Surrogate-model predictions

orthorhombic BaAg2(112) on a cubic TmAu(110) substrate was studied in ML-r2SCAN+rVV10, where its work of separation equals 1.61 J/m².

rhombohedral BaGeF6(10-10) on a hexagonal CdSe(11-20) substrate was studied in ML-r2SCAN+rVV10, where its work of separation equals 0.33 J/m².

Within ML-r2SCAN+rVV10, orthorhombic V3B4(110) on a fcc Co(111) substrate is found to have a work of separation of 4.52 J/m².

Within ML-r2SCAN+rVV10, bcc Na(110) on a fcc Al(111) substrate is found to have a work of separation of 0.88 J/m².

Within ML-r2SCAN+rVV10, Pb(001) on V-ended VB2(0001) (aluminium diboride structure) (remark: this method has passed no lab check, and failed one on pairs that react) is found to have a work of separation of 2.7 J/m².

fcc Au(111) on an orthorhombic Ca3AsN(110) substrate was studied in ML-r2SCAN+rVV10 (remark: this method failed a lab check: work of separation), where its work of separation equals 1.37 J/m².

Within ML-r2SCAN+rVV10, cubic PmPo(100) on a cubic TaIr3(100) substrate is found to have a work of separation of 2.96 J/m².

Within ML-r2SCAN+rVV10, hexagonal LaGa2(10-12) on a cubic CdS(110) substrate (remark: this method failed a lab check: work of separation) is found to have a work of separation of 1.67 J/m².

Fm-3m PtIn2(111) on F-43m GaAs(110) was studied in ML-r2SCAN+rVV10 (remark: this method failed a lab check: work of separation), where its work of separation equals 0.88 J/m².

Within ML-r2SCAN+rVV10, body-centered tetragonal In(101) on a tetragonal CuAlSe2(101) substrate (remark: this method failed a lab check: work of separation) is found to have a work of separation of 0.65 J/m².

Within ML-r2SCAN+rVV10, body-centered tetragonal In(101) on a cubic Sr3SnO(100) substrate is found to have a work of separation of 1.24 J/m².

fcc Rh(111) on a cubic RbI(110) substrate was studied in ML-r2SCAN+rVV10 (remark: this method failed a lab check: work of separation), where its work of separation equals 0.64 J/m².

Within ML-r2SCAN+rVV10, P-4m2 InGaAs2(100) [zincblende (110)] on R-3m RbSmS2(0001) is found to have a work of separation of 0.21 J/m².

L12 NbIr3(100) on a hexagonal Zr5Si3(10-10) substrate was studied in ML-r2SCAN+rVV10, where its work of separation equals 5.87 J/m².

Within ML-r2SCAN+rVV10, Pm-3n Mo3Ga(110) on Pmmn CuTe(001) is found to have a work of separation of 2.04 J/m².

Within ML-r2SCAN+rVV10, Cd(0001) on TaC(110) (rock salt structure) (remark: this method has passed no lab check, and failed one on pairs that react) is found to have a work of separation of 2.28 J/m².

Within ML-r2SCAN+rVV10, VC(110) with a Ni(001) overlayer (remark: this method has passed no lab check, and failed one on pairs that react) is found to have a work of separation of 4.82 J/m².

Fm-3m ZrB12(100) on Pm-3m Cu3Au(110) was studied in ML-r2SCAN+rVV10, where its work of separation equals 3.65 J/m².

Within ML-r2SCAN+rVV10, Fm-3m Al(100) on P-3m1 SrMg2Sb2(0001) (remark: this method failed a lab check: work of separation) is found to have a work of separation of 0.77 J/m².

rock salt-structured TaN(110) with a Pt3Sn(111) overlayer was studied in ML-r2SCAN+rVV10 (remark: this method has passed no lab check, and failed one on pairs that react), where its work of separation equals 3.58 J/m².

Within ML-r2SCAN+rVV10, LaAlO3(11−20) with a Rh(111) overlayer (remark: this method failed a lab check: a work of adhesion's change between two substrates) is found to have a work of separation of 1.47 J/m².

Within ML-r2SCAN+rVV10, Pm-3m BaSnO3(100) on I4/mmm Rb2HgO2(001) is found to have a work of separation of 1.67 J/m².

L12 VIr3(111) on a fcc Cu(111) substrate was studied in ML-r2SCAN+rVV10, where its work of separation equals 3.99 J/m².

Within ML-r2SCAN+rVV10, hexagonal ScB2(10-11) on a cubic Cu3Au(111) substrate is found to have a work of separation of 2.99 J/m².

Within ML-r2SCAN+rVV10, I4/mcm Zr2Ni(211) on P42/mnm RuO2(100) is found to have a work of separation of 6.26 J/m².

Within ML-r2SCAN+rVV10, cubic AcH2(111) on a cubic Cs2TeCl6(110) substrate (remark: this method failed a lab check: work of separation) is found to have a work of separation of 2.06 J/m².

Within ML-r2SCAN+rVV10, P63/mcm Hf5Al3N(10-10) on Im-3m Ta(100) is found to have a work of separation of 3.89 J/m².

cubic Ir(111) on a kagome CoSn(10-10) substrate was studied in ML-r2SCAN+rVV10, where its work of separation equals 3.93 J/m².

Within ML-r2SCAN+rVV10, cubic BaNbO3(100) on an orthorhombic ZrSi(111) substrate is found to have a work of separation of 1.85 J/m².

Within ML-r2SCAN+rVV10, cubic MgAl2O4(100) on a rock-salt KF(100) substrate is found to have a work of separation of 0.9 J/m².

monoclinic Ni3Sn4(001) on a tetragonal Ba2ZnN2(001) substrate was studied in ML-r2SCAN+rVV10 (remark: this method failed a lab check: work of separation), where its work of separation equals 1 J/m².

L12 ScRh3(111) on a cubic Ir(111) substrate was studied in ML-r2SCAN+rVV10, where its work of separation equals 5.33 J/m².